compound & space group & system & functional & remark & result \\
\hline
Sr₆N₃H₂Br & P3̄m1 & - & ML-r²SCAN & - & volume 21.7 Å^3/atom \\
NdLuTi₂Ga₂O₁₀ & P1̄ & - & ML-r2SCAN+U shifted to the HSE06 gap & - & index of refraction for c-polarized light (589 nm) 2.12 \\
AgFeO2 & R-3m & - & ML-r2SCAN+U & - & vibrational free energy at 100 K 54.2 meV per atom \\
LaMg₂Ag₉ & R3̄m & - & ML-r²SCAN & - & vibrational free energy at 1000 K -501 meV per atom \\
Sr₂InSbS₂O₄ & P4̄ & - & ML-r²SCAN & - & α_e 1.95 \\
Y₃AsP₂ & C2/m & - & ML-r2SCAN+rVV10 & - & CIE L* 65.9 \\
BaMg₂Ag₂Sn₂ & R3̄m & - & ML-r²SCAN & - & energy width ΔE of the hyperbolic window 0.000 eV \\
LiLuMnO₃ & Cmcm & - & ML-r2SCAN+U shifted to the HSE06 gap & - & Abbe number V_d 25.4 \\
Mn₂Au₃Si & P2₁ & - & ML-r²SCAN & - & optical dielectric constant (imaginary part, 633 nm) 21.0 \\
Al₄Zn₄Si₂As₂Se₃ & I4̄2d & missing Si atom, optimal growth conditions for forming the defect & ML-r2SCAN+rVV10 with HSE06 band edges & further charges may be stable & E_f(q = 0, E_F = E_VBM) 2.63 eV \\
MgNa₅P₂ & Immm & - & ML-r²SCAN & - & interband part of Im ε(ω) at a photon energy of 1.25 eV 2.80 \\
Li₅Np₂U₃Tl₅O₂₀ & C2/m & - & ML-r2SCAN shifted to the HSE06 gap & - & Abbe number V_d 19.8 \\